Properties predicted by machine learning for materials that may not exist (not first-principles results).

non-crystalline Se-Ge-Sb-As (25 at.% Ge, 23 at.% Sb and 20 at.% As, balance Se) by ML-r²SCAN+rVV10 (remark: a learned potential made the glass) → density 5.12 g/cm³
non-crystalline Si<sub>30.1</sub>Y<sub>8</sub>O<sub>41.5</sub>N<sub>20.4</sub> by ML-r²SCAN+rVV10 (remark: a learned potential made the glass) → density 3.25 g/cm³
amorphous In79Ge17Ag4 oxide by ML-r²SCAN+rVV10 (remark: a learned potential made the glass) → density 6.53 g/cm³
non-crystalline Bi-Ge-Ti-O (cation ratio Bi:Ge:Ti = 45:37:18) by ML-r²SCAN+rVV10 (remark: a learned potential made the glass) → density 6.43 g/cm³
amorphous Mo70P19B8Fe3 by ML-r2SCAN (remark: a learned potential made the glass) → density 8.74 g/cm³
non-crystalline Al<sub>32.3</sub>Si<sub>10.2</sub>O<sub>35.1</sub>N<sub>22.4</sub> by ML-r²SCAN+rVV10 (remark: a learned potential made the glass) → density 3.05 g/cm³
non-crystalline (Sn<sub>0.58</sub>Si<sub>0.42</sub>)O<sub>2</sub> by ML-r²SCAN+rVV10 (remark: a learned potential made the glass) → density 4.61 g/cm³
non-crystalline (Zr<sub>0.62</sub>Si<sub>0.23</sub>Ge<sub>0.15</sub>)O<sub>2</sub> by ML-r²SCAN+rVV10 (remark: a learned potential made the glass) → density 4.54 g/cm³
non-crystalline Mg-Ti-Zn-O (cation ratio Mg:Ti:Zn = 55:24:21) by ML-r²SCAN+rVV10 (remark: a learned potential made the glass) → density 3.78 g/cm³
amorphous Nb50Al25Hf17Sc8 oxide by ML-r²SCAN+rVV10 (remark: a learned potential made the glass) → density 5.04 g/cm³
non-crystalline Si-Zr-B (15 at.% Zr and 10 at.% B, balance Si) by ML-r2SCAN (remark: a learned potential made the glass) → density 4.32 g/cm³
non-crystalline Si<sub>25.7</sub>Hf<sub>8.4</sub>B<sub>4.2</sub>O<sub>35.8</sub>N<sub>25.9</sub> by ML-r²SCAN+rVV10 (remark: a learned potential made the glass) → density 4.21 g/cm³
amorphous Cr87Mg13 oxynitride with 63% N by ML-r²SCAN+rVV10 (remark: a learned potential made the glass) → density 4.46 g/cm³
a-Co-B-Nb (19 at.% B and 5 at.% Nb, balance Co) by ML-r2SCAN (remark: a learned potential made the glass) → density 8.43 g/cm³
non-crystalline Te-P-S-Ga (32 at.% P, 23 at.% S and 8 at.% Ga, balance Te) by ML-r²SCAN+rVV10 (remark: a learned potential made the glass) → density 4.16 g/cm³
non-crystalline S-Ge-Zn (22 at.% Ge and 3 at.% Zn, balance S) by ML-r²SCAN+rVV10 (remark: a learned potential made the glass) → density 2.51 g/cm³